LiRu3 (P-6m2, No. 187), Li and Ru on each other's sites, charge: 0 by ML-r2SCAN -> energy to exchange two nearby atoms 0.78 eV
Cr2W3O12 (Pbcn), Cr and W on each other's sites, charge: 0 by ML-r2SCAN -> energy to exchange two nearby atoms 3.18 eV
BaMgSi (Pnma, No. 62), Mg and Ba on each other's sites, charge: 0 by ML-r2SCAN -> energy to exchange two nearby atoms 1.69 eV
C14H10N6O4Zn (Cc, No. 9), Zn and H on each other's sites, charge: 0 by ML-r2SCAN+rVV10 -> energy to exchange two nearby atoms 1.86 eV
V6RhIr (Pm-3, No. 200), V and Rh on each other's sites, charge: 0 by ML-r2SCAN -> energy to exchange two nearby atoms 0.36 eV
AgIn2GaTe4 (I-42m, No. 121), In and Ag on each other's sites, charge: 0 by ML-r2SCAN+rVV10 -> energy to exchange two nearby atoms 0.29 eV
HgMn3Te4 (P-43m, No. 215), Mn and Hg on each other's sites, charge: 0 by ML-r2SCAN+rVV10 -> energy to exchange two nearby atoms 0.12 eV
MgBe4Co2B3 (Fmmm), B and Mg on each other's sites, charge: 0 by ML-r2SCAN -> energy to exchange two nearby atoms 3.90 eV
ZnTiO3 (Pnma), Zn and Ti on each other's sites, charge: 0 by ML-r2SCAN -> energy to exchange two nearby atoms 0.75 eV
LiMn3S4F2 (P-3m1, No. 164), F and S on each other's sites, charge: 0 by ML-r2SCAN+rVV10 -> energy to exchange two nearby atoms 1.10 eV
SrNi4Al2 (I4/mcm, No. 140), Ni and Al on each other's sites, charge: 0 by ML-r2SCAN -> energy to exchange two nearby atoms 1.32 eV
Ta4Mn3Re8Si4C10 (P2/m, No. 10), Ta and Re on each other's sites, charge: 0 by ML-r2SCAN -> energy to exchange two nearby atoms 0.08 eV
hexagonal Y3Ge5 (P-62c, No. 190), Ge and Y on each other's sites, charge: 0 by ML-r2SCAN -> energy to exchange two nearby atoms 3.09 eV
lanthanum metaborate (R3, No. 146), B and La on each other's sites, charge: 0 by ML-r2SCAN -> energy to exchange two nearby atoms 8.65 eV
SrGaPd (Pnma, No. 62), Ga and Sr on each other's sites, charge: 0 by ML-r2SCAN -> energy to exchange two nearby atoms 2.18 eV
MoNb2 (Immm), Mo and Nb on each other's sites, charge: 0 by ML-r2SCAN -> energy to exchange two nearby atoms 0.00 eV
NbGe5 (Cmcm), Ge and Nb on each other's sites, charge: 0 by ML-r2SCAN -> energy to exchange two nearby atoms 2.40 eV
Al4In3Ga9Sb4As12 (P-43m, No. 215), Al and Ga on each other's sites, charge: 0 by ML-r2SCAN+rVV10 -> energy to exchange two nearby atoms -0.11 eV
MoTa3 (P63/mmc, No. 194), Ta and Mo on each other's sites, charge: 0 by ML-r2SCAN -> energy to exchange two nearby atoms 0.15 eV
BaMo2O4 (I41/amd), Ba and Mo on each other's sites, charge: 0 by ML-r2SCAN+U -> energy to exchange two nearby atoms 4.33 eV
Fe7Si14Ge2W (P63mc, No. 186), Fe and Si on each other's sites, charge: 0 by ML-r2SCAN -> energy to exchange two nearby atoms 2.21 eV
CaGeP (P4/nmm, No. 129), P and Ge on each other's sites, charge: 0 by ML-r2SCAN -> energy to exchange two nearby atoms 1.01 eV
Ba2NF (Fd-3m, No. 227), F and N on each other's sites, charge: 0 by ML-r2SCAN -> energy to exchange two nearby atoms 0.71 eV
Ru7Si3 (P63mc, No. 186), Si and Ru on each other's sites, charge: 0 by ML-r2SCAN -> energy to exchange two nearby atoms 1.30 eV
Cu2BeSiO4 (I-42m), Be and Cu on each other's sites, charge: 0 by ML-r2SCAN -> energy to exchange two nearby atoms 0.30 eV
Ca2AlSbO6 (P21/c, No. 14), Ca and Al on each other's sites, charge: 0 by ML-r2SCAN -> energy to exchange two nearby atoms 3.30 eV
YMoAl3 (Pm-3m, No. 221), Al and Mo on each other's sites, charge: 0 by ML-r2SCAN -> energy to exchange two nearby atoms 1.65 eV
CaAg2WS4 (Imm2, No. 44), Ag and W on each other's sites, charge: 0 by ML-r2SCAN -> energy to exchange two nearby atoms 2.86 eV
Sc2V3O8 (C2/m), Sc and V on each other's sites, charge: 0 by ML-r2SCAN+U -> energy to exchange two nearby atoms 0.45 eV
YRuGa3 (Pm-3m, No. 221), Ga and Ru on each other's sites, charge: 0 by ML-r2SCAN -> energy to exchange two nearby atoms 2.01 eV
sodium ditellurite (C2/c, No. 15), O and Na on each other's sites, charge: 0 by ML-r2SCAN -> energy to exchange two nearby atoms 2.94 eV
BaSr2InN (P4/mmm), Ba and Sr on each other's sites, charge: 0 by ML-r2SCAN -> energy to exchange two nearby atoms 0.47 eV